Properties predicted by machine learning for materials that may not exist (not first-principles results):

Rh3Se8 on BAs(110) by ML-r2SCAN -> interfacial energy σ 1.1 J/m²
cubic Fe14AlGe (Pm-3m) by ML-r2SCAN -> bulk modulus K 167 GPa
tetragonal zirconia-type HfO2(101)/Pt3Sn(111) interface by ML-r2SCAN+rVV10 (remark: this method failed a lab check) -> reversible work per unit area to separate the interface into two free surfaces 1.0 J/m²
monoclinic Li2Mg6Mo3C4Se3O25 (Pc) by ML-r2SCANh -> optical permittivity ε_opt 3.2